| Compound | Theory | Remark | Young's modulus E [GPa] |
|---|---|---|---|
| amorphous Co64Sb24Zr12 | ML-r2SCAN | a learned potential made the glass; the modulus is about 15% above a fully relaxed glass's | 104 |
| glassy HfO2-ZrO2-La2O3 (36.8 mol% ZrO2 and 5.3 mol% La2O3, balance HfO2) | ML-r²SCAN+rVV10 | a learned potential made the glass | 136 |
| glassy HfO2-SiO2-SrO-Ta2O5 (20.6 mol% SiO2, 10.3 mol% SrO and 3.1 mol% Ta2O5, balance HfO2) | ML-r²SCAN+rVV10 | a learned potential made the glass | 112 |
| glassy TiO2/Na2O-doped SiO2 (13.3 mol% TiO2 and 10.5 mol% Na2O) | ML-r²SCAN+rVV10 | a learned potential made the glass | 58 |